ML estimates for known or invented materials

Si0.25Ge0.75/Si0.5625Ge0.4375 heterostructure grown on Si(110) / ML-HSE06 with spin–orbit coupling (remark: this method failed a lab check) / conduction band offset ΔE_c (positive if lower in Si0.25Ge0.75): -0.02 eV
In0.1875Al0.8125Sb/In0.0625Al0.4375Ga0.5Sb heterostructure grown on GaSb(110) / ML-HSE06 with spin–orbit coupling (remark: this method failed a lab check) / conduction band offset ΔE_c (positive if lower in In0.1875Al0.8125Sb): -0.04 eV
GaSb/Al0.75Ga0.25Sb heterostructure grown on InP(110) / ML-HSE06 with spin–orbit coupling (remark: this method failed a lab check) / conduction band offset ΔE_c (positive if lower in GaSb): -0.03 eV
CdSe0.8125Te0.1875/AlAs0.125Sb0.875 heterostructure grown on GaSb(001) / ML-HSE06 with spin–orbit coupling (remark: this method failed a lab check) / conduction band offset ΔE_c (positive if lower in CdSe0.8125Te0.1875): 1.16 eV
Al0.125Ga0.875As/In0.5Al0.1875Ga0.3125P on GaP(001) / ML-HSE06 with spin–orbit coupling (remark: this method failed a lab check) / conduction band offset ΔE_c (positive if lower in Al0.125Ga0.875As): -0.14 eV
Al0.125Ga0.875As0.875Sb0.125/Al0.9375Ga0.0625As0.4375Sb0.5625 heterostructure grown on InP(001) / ML-HSE06 with spin–orbit coupling (remark: this method failed a lab check) / conduction band offset ΔE_c (positive if lower in Al0.125Ga0.875As0.875Sb0.125): 0.58 eV
GaAs0.5625Sb0.4375/In0.1875Al0.0625Ga0.75As0.375Sb0.625 heterostructure grown on GaSb(001) / ML-HSE06 with spin–orbit coupling (remark: this method failed a lab check) / conduction band offset ΔE_c (positive if lower in GaAs0.5625Sb0.4375): 0.14 eV
Zn0.625Cd0.375Te/InP heterostructure grown on InP(001) / ML-HSE06 with spin–orbit coupling (remark: this method failed a lab check) / conduction band offset ΔE_c (positive if lower in Zn0.625Cd0.375Te): -0.84 eV
In0.8125Ga0.1875As/In0.25Al0.75As0.5Sb0.5 heterostructure grown on GaAs0.375Sb0.625(110) / ML-HSE06 with spin–orbit coupling (remark: this method failed a lab check) / conduction band offset ΔE_c (positive if lower in In0.8125Ga0.1875As): 1.09 eV
In0.3125Ga0.6875P/In0.0625Al0.9375As heterostructure grown on InAs(001) / ML-HSE06 with spin–orbit coupling (remark: this method failed a lab check) / conduction band offset ΔE_c (positive if lower in In0.3125Ga0.6875P): 0.32 eV
Al0.3125Ga0.6875As/In0.5625Al0.4375P heterostructure grown on In0.125Ga0.875As(001) / ML-HSE06 with spin–orbit coupling (remark: this method failed a lab check) / conduction band offset ΔE_c (positive if lower in Al0.3125Ga0.6875As): 0.02 eV
Al0.1875Ga0.8125N/In0.375Al0.5Ga0.125N heterostructure grown on GaN(0001) / ML-HSE06 with spin–orbit coupling (remark: this method failed a lab check) / conduction band offset ΔE_c (positive if lower in Al0.1875Ga0.8125N): -0.73 eV